Values estimated by a neural network for known or invented materials (not first-principles results)

[ML-r2SCAN+rVV10 with HSE06 band edges] gold(111) in contact with lanthanum scandate (001): n-type Schottky barrier height = 3.3 eV
[ML-r2SCAN] tetragonal LuB₃C (space group P4/mbm, no. 127): orientation-averaged linear expansion coefficient α(300 K) = 6 10⁻⁶/K